BiAlO3 (11-20) contacted by TiAl3 (112); ML-r2SCAN+rVV10 with HSE06 band edges (remark: this method failed a lab check); electron barrier 0.7 eV
LiF (100) contacted by LaZn5 (10-10); ML-r2SCAN+rVV10 with HSE06 band edges (remark: this method failed a lab check); electron barrier 4.7 eV
CdCl2 (0001) contacted by HoTl (110), fit 2; ML-r2SCAN+rVV10 with HSE06 band edges (remark: this method failed a lab check; 4f levels left out); electron barrier 0.3 eV
BaGeO3 (001) contacted by CrB4 (101); ML-r2SCAN+rVV10 with HSE06 band edges (remark: this method failed a lab check); electron barrier 0.8 eV
Cu2ZnGeSe4 (101) contacted by Ru7B3 (0001); ML-r2SCAN+rVV10 with HSE06 band edges (remark: this method failed a lab check); electron barrier 0.2 eV
NdCuS2 (011) contacted by YSe (100); ML-r2SCAN+rVV10 with HSE06 band edges (remark: this method failed a lab check; 4f levels left out); electron barrier 0.2 eV
CaO (100) contacted by Ga (111); ML-r2SCAN+rVV10 with HSE06 band edges (remark: this method failed a lab check); electron barrier 1.9 eV
tetragonal BaTiO3 (110) contacted by W5Si3 (100); ML-r2SCAN+rVV10 with HSE06 band edges (remark: this method failed a lab check); electron barrier 0.0 eV
Li3As (0001) contacted by W2C (101); ML-r2SCAN+rVV10 with HSE06 band edges (remark: this method failed a lab check); electron barrier -0.1 eV
ZnIn2Se4 (001) contacted by LaRh (001); ML-r2SCAN+rVV10 with HSE06 band edges (remark: this method failed a lab check); electron barrier 0.3 eV
ZnSb (001) contacted by Yb3Si5 (10-10); ML-r2SCAN+rVV10 with HSE06 band edges (remark: this method failed a lab check); electron barrier 0.5 eV
P42/mnm TaO2(101) on Pmc21 AlGaN2(010) [wurtzite (10-10)]; ML-r2SCAN+rVV10 with HSE06 band edges (remark: this method failed a lab check); electron barrier 1.4 eV
CdZnTe2 (100) [zincblende (110)] contacted by Pt3Si (10-1); ML-r2SCAN+rVV10 with HSE06 band edges (remark: this method failed a lab check); electron barrier 0.8 eV
AlSb (110) contacted by Ni3C (10-14), fit 2; ML-r2SCAN+rVV10 with HSE06 band edges (remark: this method failed a lab check); electron barrier 0.9 eV
ScAlN2 (100) [wurtzite (11-20)] contacted by Ti3Al (0001); ML-r2SCAN+rVV10 with HSE06 band edges (remark: this method failed a lab check); electron barrier 1.4 eV
P-6m2 WC(10-10) on Fm-3m SrO(100); ML-r2SCAN+rVV10 with HSE06 band edges (remark: this method failed a lab check); electron barrier 3.8 eV
BeS (110) contacted by Cu3Sn (001); ML-r2SCAN+rVV10 with HSE06 band edges (remark: this method failed a lab check); electron barrier 1.7 eV
Pm-3m BaMoO3(100) on P-4m2 HgCdTe2(100) [zincblende (110)]; ML-r2SCAN+rVV10 with HSE06 band edges (remark: this method failed a lab check); electron barrier -0.2 eV
Fm-3m TaC(100) on F-43m AlSb(100); ML-r2SCAN+rVV10 with HSE06 band edges (remark: this method failed a lab check); electron barrier 1.2 eV
ZrMo2O8 (11-1) contacted by TaO2 (110); ML-r2SCAN+rVV10 with HSE06 band edges (remark: this method failed a lab check); electron barrier 0.4 eV
BaAgP (11-20) contacted by Mo (110), fit 4; ML-r2SCAN+rVV10 with HSE06 band edges (remark: this method failed a lab check); electron barrier 0.2 eV
Fm-3m Pt(111) on Cmcm Ta3N5(001); ML-r2SCAN+rVV10 with HSE06 band edges (remark: this method failed a lab check); electron barrier 0.9 eV
CdF2 (111) contacted by CoS2 (100); ML-r2SCAN+rVV10 with HSE06 band edges (remark: this method failed a lab check); electron barrier 0.6 eV
SmSF (001) contacted by Ir2P (100); ML-r2SCAN+rVV10 with HSE06 band edges (remark: this method failed a lab check; 4f levels left out); electron barrier 0.0 eV
I41/amd Sn(101) on P21/m TiS3(001); ML-r2SCAN+rVV10 with HSE06 band edges (remark: this method failed a lab check); electron barrier 0.3 eV
Pm-3m YPd3(100) on Fm-3m BaO(100); ML-r2SCAN+rVV10 with HSE06 band edges (remark: this method failed a lab check); electron barrier 0.3 eV
MgB9N (0001) contacted by Mg (0001); ML-r2SCAN+rVV10 with HSE06 band edges (remark: this method failed a lab check); electron barrier 0.8 eV
rhombohedral MoS2 (0001) contacted by Ti6O (10-11); ML-r2SCAN+rVV10 with HSE06 band edges (remark: this method failed a lab check); electron barrier 0.6 eV
Sb2S3 (100) contacted by LaNi2 (110); ML-r2SCAN+rVV10 with HSE06 band edges (remark: this method failed a lab check); electron barrier 0.5 eV
YScO3 (110) contacted by Pa (110); ML-r2SCAN+rVV10 with HSE06 band edges (remark: this method failed a lab check); electron barrier 1.9 eV
P63mc MoN(10-10) on Fd-3m ZnGa2O4(111); ML-r2SCAN+rVV10 with HSE06 band edges (remark: this method failed a lab check); electron barrier 0.6 eV
Cu2GeS3 (010) contacted by Ti (10-11); ML-r2SCAN+rVV10 with HSE06 band edges (remark: this method failed a lab check); electron barrier 0.3 eV